A fitted model's guesses for known or invented materials:

AlCu2Ti3 [Fd-3m] was studied in ML-PBEsol, where its resistivity at 300 K equals 204 μΩ cm.
NbYC2 [R-3m] was studied in ML-PBEsol + spin-orbit coupling, where its resistivity at 300 K equals 38.0 μΩ cm.
Within ML-r2SCAN, Pt7Co8Fe4 [C2/c] is found to have a resistivity at 300 K of 9.1 μΩ cm.
Within ML-PBEsol + spin-orbit coupling, CaY2Sb6Rh3 [Pm] is found to have a resistivity at 300 K of 61 μΩ cm.
Within ML-PBEsol, TiP [P63/mmc] is found to have a resistivity at 300 K of 24.3 μΩ cm.
NiCaSi3 [I4mm] was studied in ML-PBEsol + spin-orbit coupling, where its resistivity at 300 K equals 18.0 μΩ cm.
Within ML-r2SCAN, In4IrCa [Pmma] is found to have a resistivity at 300 K of 21.3 μΩ cm.
Within ML-r2SCAN, Al7Ag [R-3m] is found to have a resistivity at 300 K of 4.7 μΩ cm.
Within ML-r2SCAN, CoNdC2 [R3m] is found to have a resistivity at 300 K of 62 μΩ cm.
Within ML-PBEsol, La3Si [Cmcm] is found to have a resistivity at 300 K of 191 μΩ cm.
Ni2YB2 [I4/mmm] was studied in ML-r2SCAN, where its resistivity at 300 K equals 22.1 μΩ cm.
Within ML-PBEsol, NiFeZn6Sc4Hf [I-4] is found to have a resistivity at 300 K of 78 μΩ cm.
Within ML-r2SCAN, La7PN5 [Cmcm] is found to have a resistivity at 300 K of 121 μΩ cm.
Pt3SnInLa [R3m] was studied in ML-r2SCAN, where its resistivity at 300 K equals 27.3 μΩ cm.
Al2WN3 [I4/mmm] was studied in ML-r2SCAN, where its resistivity at 300 K equals 20.5 μΩ cm.
GaIr2Sc [P4/mmm] was studied in ML-PBEsol + spin-orbit coupling, where its resistivity at 300 K equals 12.3 μΩ cm.